Zn4Ta2O9 (Pmc2_1, no. 26) | ML-r²SCAN | hole mass: 3.0 m_e
NaNpO4 (Cmmm) | ML-r2SCAN+U | hole mass: 2.9 m_e
Zn3O2Se (Cc, no. 9) | ML-r2SCAN+rVV10 | hole mass: 1.1 m_e
RbBiF4 (P2_1, no. 4) | ML-r²SCAN | hole mass: 4 m_e